Estimates, from a fitted model

Columns: ML-estimated Debye temperature θ_D [K]; ML-estimated formation enthalpy [eV atom⁻¹]; ML-estimated volume per atom [Å³/atom]; ML-estimated microhardness [HV]
FeNi2Sn: 275 -0.19 13.3 250
CoSn0.77P0.23: 366 -0.23 15.1 900
NdMgSi: 346 -0.63 23 460
La6Nd2Fe10O27: 471 -2.7 12.2 900
TbCo4Mg: 309 -0.19 14.8 400
tetragonal CeV2Ge2Ti (P4/mmm): 333 -0.62 17.9 636
Mo6Ru7Ga16: 384 -0.32 14.4 607
ErC2Si2: 538 -0.48 12.8 800
Lu0.6Dy0.4GeAu: 251 -0.8 20 400
andalusite-type Al2GeO5: 721 -2.9 11.1 1100
tetragonal Li2ZrBaS4 (I-42m): 279 -1.9 23 270
AlGe0.1Sn1.9: 232 -0.05 24 180
NaGaSb4: 188 -0.20 30 190
Ba2CuO6Te0.5W0.5: 351 -2.3 13.7 735
BeSnN2: 615 -0.50 10.8 1400
Mn3IrO: 368 -0.8 12.6 670
NdCoO2: 353 -2.5 13.3 701
LuCo6Sn6: 370 -0.23 16.7 762
Ni6W6N: 413 -0.12 12.4 1300
thiospinel FeCo2S4: 412 -0.54 15.3 450
ClPtTe5: 178 -0.29 29 140
CaCu2Sb2 (I4/mmm): 230 -0.47 21 270
Cs2ZnH4: 168 -0.33 22 130
CaGePd: 282 -0.8 20 460